Rough figures, taken from calculations and perturbed at random

When the N-on-O substitution paired with C on the O sublattice at nearest-neighbour distance in m-HfO2 is calculated with approximate HSE06 (remark: a level of C_O–N_O may be missing), the CBM-referenced depth of ε(+2/+1) is 2.05 eV.

We ran approximate HSE06 on the Te vacancy as a nearest neighbour of the V_Te defect in zinc-blende CdTe and found that its complex binding energy with E_F at the conduction band's bottom is 0.35 eV.

We ran approximate HSE06 on vacancy-mediated F diffusion in La2O3 in P-3m1 (hexagonal, on O's site, paired with a vacancy of O, charge +3) (remark: The guest and the vacancy have formal charges of one sign, so they may repel, and be kept together only by the definition) and found that its migration energy (within the (0 0 1) plane) is 1.08 eV.

When a complex of Ga at a Hf site and Y replacing a Zr atom in HfZrO4 in Pc (an ordered alloy) is calculated with approximate HSE06 (remark: Ga_Hf–Y_Zr(-4) can rearrange into a lower defect; some electrons of Ga_Hf–Y_Zr(-4) may be the host's own; the host may rearrange around Ga_Hf–Y_Zr(-4)), the -2/-4 level relative to the VBM is 5.44 eV.

When diffusing P interstitials with charge +5 in YF3 in Pnma (orthorhombic) is calculated with approximate HSE06 (remark: 1 of the search's elastic bands or relaxations gave no result, which could hide a lower path), the long-range migration barrier (along [0 1 0]) is 2.59 eV.

When a N_O substitution paired with Si in place of one Ge atom in alpha-quartz GeO2 is calculated with approximate HSE06, the binding energy of the -1 complex is -0.23 eV.

When a single Se vacancy paired with a single W vacancy at nearest-neighbour distance in 2H-WSe2 is calculated with approximate HSE06 (remark: a lower state of v_Se–v_W(-1) may be missing; the host may rearrange around v_Se–v_W(-2)), the transition level above valence band (-1/-2) is 1 eV.

When Hf on Al's site next to a vacancy of O in θ-Al2O3 is calculated with approximate HSE06, the Fermi-level-dependent binding energy at the conduction band's bottom is 1.23 eV.